At the ML-r²SCAN+rVV10 with HSE06 band edges level, a ZrMo2 (100) [Fd-3m] contact on Cu2CdSiTe4 (001) [I-42m] (remark: this method failed a lab check) shows an n-SBH of 0.80 eV.
At the ML-r²SCAN+rVV10 with HSE06 band edges level, a MgB2 (10-10) [P6/mmm] contact on GeO2 (100) [P42/mnm] (remark: this method failed a lab check) shows an n-SBH of -0.11 eV.
At the ML-r²SCAN+rVV10 with HSE06 band edges level, a HfTe2 (0001) [P-3m1] contact on BiVO4 (010) [Pbcn] (remark: this method failed a lab check) shows an n-SBH of 0.60 eV.
According to ML-r²SCAN+rVV10 with HSE06 band edges, a HfGe2 (010) [Cmcm] contact on CaMg2N2 (10-11) [P-3m1], lattice match 3 (remark: this method failed a lab check) has an n-SBH of 1.73 eV.
According to ML-r²SCAN+rVV10 with HSE06 band edges, a Ta2C (0001) [P-3m1] contact on AlInP2 (112) [P-4m2] [zincblende (110)], lattice match 3 (remark: this method failed a lab check) has an n-SBH of 0.74 eV.
According to ML-r²SCAN+rVV10 with HSE06 band edges, P63/mmc Er(10-10) on Pnma MoO3(100) (remark: this method failed a lab check; 4f levels left out) has an n-SBH of 0.19 eV.
At the ML-r²SCAN+rVV10 with HSE06 band edges level, a NbN (100) [Fm-3m] contact on BaMg2P2 (10-11) [P-3m1] (remark: this method failed a lab check) shows an n-SBH of 0.23 eV.
According to ML-r²SCAN+rVV10 with HSE06 band edges, a V6Si5 (110) [Ibam] contact on LiCl (100) [Fm-3m] (remark: this method failed a lab check) has an n-SBH of 3.68 eV.